Machine-learning estimates, not calculations

* diamond cubic Si (space group Fd-3m), nearest-neighbor pair of interstitial sodium and a chromium atom at an interstitial site: estimated HSE06 binding energy of the complex formed via Cr_i(+1) + Na_i(+1) → Cr_i–Na_i(+2) -0.18 eV